Output of a DFT surrogate for real and hypothetical materials (not calculations)

Calculations on the (211) surface plane of Gd3InN [Pm-3m, cubic] with ML-r²SCAN yield a surface energy σ of 1.31 J/m2.